ML estimates for real and hypothetical materials:

Calculations on SrAsF7 (P-1, #2) (at 300 K) with ML-DFT (r2SCAN) yield a 50% quantile of the κ_L-weighted phonon frequency distribution of 45.8 1/cm.
Calculations on RaHo8Ga6AgIr (P6/m, #175) with ML-DFT (r2SCAN) yield a luminous transmittance T_lum for a 10 nm thin film of 25.1 %.